Estimated by a model fitted to DFT

1. hafnium(IV) oxide [No. 29], W substitutional on Hf paired with an O monovacancy: ML-HSE (remark: shallow levels aren't counted) (2+/+) CTL below the CBM 2.61 eV
2. hexagonal La2O3 [P-3m1], Mo on La's site next to a vacancy of O: estimated HSE (remark: shallow levels aren't counted) (+/0) CTL below the CBM 1.33 eV
3. low quartz (silicon(IV) oxide), Mg substitutional on Si paired with N at an interstitial site: ML-predicted HSE (remark: shallow levels aren't counted) (+/0) CTL below the CBM 5.78 eV